ML estimates for materials that may not exist (not first-principles results)

With ML-r2SCAN, we obtain for monoclinic GePN3 in Cc (for T = 300 K) a median mean free path of heat carriers of 335 nm.

With ML-r2SCAN, we obtain for cubic RhAsSe in P213 a density of states effective mass of holes of 1.62 m_0.

Calculations on tetragonal Ti4MnPd3 in P4/mmm with ML-r2SCAN yield a bulk modulus −V(∂P/∂V) of 164 GPa.

Calculations on tetragonal Co2RhSi2 in P4/mbm with ML-r2SCAN yield a reflectance at a wavelength of 650 nm of 46.4 %.